| Crystal | Space group | System | Method | Remark | Result |
|---|---|---|---|---|---|
| Rb4HgGa12Sb6P4 | I-43m | - | ML-r²SCAN | - | predicted band-gap energy 0.8 eV |
| BaMg2Sb2 | P-3m1 | Ni substituting for Mg (Ni_Mg) | ML-r²SCAN+rVV10 with HSE06 band edges | further charges may be stable | acceptor level (0/-) above E_v 0.7 eV |
| crystalline NiOs deposited on amorphous ZrO2 | - | - | ML-r²SCAN | a learned potential made the glass; this method failed a lab check | effective gate work function φ_m,eff 4.6 eV |
| ScCu contact to O-terminated diamond (100) | - | - | ML-r²SCAN with HSE06 band edges | this method failed a lab check | electron barrier height 3.5 eV |
| La3Mg2In | Cmmm | (110)-oriented surface | ML-r²SCAN | - | vacuum work function 3.0 eV |
| Pmmn Cu3Al (100) covered by Fm-3m AcH2 (110) | - | - | ML-r²SCAN+rVV10 | this method failed a lab check | work of separation (WoS) 1.8 J/m² |
| AgPdSbSe3 | P2_12_12_1 | (001)-oriented surface | ML-r²SCAN | - | E_vac − E_VBM 5.4 eV |
| V3MnRh4 | Cmmm | neutral vacant vanadium site (Va_V), V-rich regime | ML-r²SCAN | - | formation energy 2.3 eV |
| Tb2BaTe | R-3m | - | ML-r²SCAN | - | shear modulus 17 GPa |
| Pm-3n Nb3Te (100) covered by C222_1 Y3TaO7 (010) | - | - | ML-r²SCAN+rVV10 | this method failed a lab check | work of separation (WoS) 1.8 J/m² |
| 1L-PbI2 on an Au (110) electrode | - | - | ML-r²SCAN+rVV10 | - | unrelaxed work of separation W_sep 0.5 J/m² |
| LaAl0.5Y0.5O3/KNbO3 on SrTiO3(001) | - | - | an ML model of a dielectric-dependent hybrid+SOC | this method failed a lab check | valence band lineup (LaAl0.5Y0.5O3 measured from KNbO3) -0.1 eV |